film of Ag(001) on B-terminated aluminium diboride-type YB₂(0001) / ML-r2SCAN+rVV10 (remark: this method failed a lab check) / work of separation: 2.89 J/m²
Fe(110) on W2C(111) (ζ-Fe2N structure) / ML-r2SCAN+rVV10 (remark: this method failed a lab check) / work of separation: 4.03 J/m²
film of W(110) on wurtzite-type GaN(112̄0) / ML-r2SCAN+rVV10 (remark: this method failed a lab check) / work of separation: 2.91 J/m²
film of Ca(111) on litharge-type SnO(001) / ML-r2SCAN+rVV10 (remark: this method failed a lab check) / work of separation: 0.65 J/m²
film of Cd(0001) on molybdenum disilicide-type WSi₂(110) / ML-r2SCAN+rVV10 (remark: this method failed a lab check) / work of separation: 1.58 J/m²
film of Ag(001) on scheelite-type SrMoO₄(112) / ML-r2SCAN+rVV10 (remark: this method failed a lab check) / work of separation: 0.59 J/m²
film of Os(0001) on rock salt-type BaO(001) / ML-r2SCAN+rVV10 (remark: this method failed a lab check) / work of separation: 0.98 J/m²
film of Os(0001) on TiO₂(101) (rutile type) / ML-r2SCAN+rVV10 (remark: this method failed a lab check) / work of separation: 1.67 J/m²
Ni(001) on Zr-ended Zr2SnC(0001) (211 MAX structure) / ML-r2SCAN+rVV10 (remark: this method failed a lab check) / work of separation: 4.97 J/m²
film of CuAu(101) on rock salt-type CaO(001) / ML-r2SCAN+rVV10 (remark: this method failed a lab check) / work of separation: 0.86 J/m²
film of Y(0001) on fluorite-type ThO₂(110) / ML-r2SCAN+rVV10 (remark: this method failed a lab check) / work of separation: 1.61 J/m²
film of Sn(100) on orthorhombic perovskite-type CaTiO₃(100) / ML-r2SCAN+rVV10 (remark: this method failed a lab check) / work of separation: 0.63 J/m²
film of TiAl(101) on ilmenite-type ZnTiO₃(101̄4) / ML-r2SCAN+rVV10 (remark: this method failed a lab check) / work of separation: 2.11 J/m²
film of Au(111) on rock salt-type ZrC(110) / ML-r2SCAN+rVV10 (remark: this method failed a lab check) / work of separation: 3.02 J/m²
film of Cu₃Au(111) on orthorhombic perovskite-type CaTiO₃(001) / ML-r2SCAN+rVV10 (remark: this method failed a lab check) / work of separation: 0.88 J/m²
film of Ni(001) on Si-terminated A15-type Mo₃Si(110) / ML-r2SCAN+rVV10 (remark: this method failed a lab check) / work of separation: 4.33 J/m²
film of Ru(0001) on CrB-type VB(101) / ML-r2SCAN+rVV10 (remark: this method failed a lab check) / work of separation: 5.04 J/m²
film of Al₃Sc(111) on rock salt-type LiF(001) / ML-r2SCAN+rVV10 (remark: this method failed a lab check) / work of separation: 0.29 J/m²
Co(0001) on Si2N2O(010) (sinoite structure) / ML-r2SCAN+rVV10 (remark: this method failed a lab check) / work of separation: 2.33 J/m²
film of Li(110) on spinel-type ZnAl₂O₄(001) / ML-r2SCAN+rVV10 (remark: this method failed a lab check) / work of separation: 1.35 J/m²
film of Pb(111) on rock salt-type NaF(001) / ML-r2SCAN+rVV10 (remark: this method failed a lab check) / work of separation: 0.25 J/m²
film of Ir(001) on B-type pentoxide-type Nb₂O₅(110) / ML-r2SCAN+rVV10 (remark: this method failed a lab check) / work of separation: 1.41 J/m²
film of CoAl(110) on TiAl-terminated antiperovskite-type Ti₃AlC(001) / ML-r2SCAN+rVV10 (remark: this method failed a lab check) / work of separation: 3.35 J/m²
Ir(001) on Ta2C(0001) (anti-CdI2 structure) / ML-r2SCAN+rVV10 (remark: this method failed a lab check) / work of separation: 6.59 J/m²